Values estimated by a neural network for real and hypothetical materials (not simulated directly):

crystal & symmetry & case & functional & remark & (0/-) defect level above the top of the valence band [eV] \\
\hline
SrCaGa8O14 & C2221 & Ga on Sr's site & ML-DD-RSH-CAM & further charges may be stable & 4.62 \\
Al4GaP5 & #44 & substitutional C impurity at the P site & ML-HSE06 & further charges may be stable & 0.05 \\
In2Li2SeS3 & #5 & substitutional F impurity at the Se site & ML-r²SCAN+rVV10 with HSE06 band edges & further charges may be stable & 2.04 \\
CdBSbTe & #160 & Sb-site vacancy & ML-HSE06 & further charges may be stable & 0.28 \\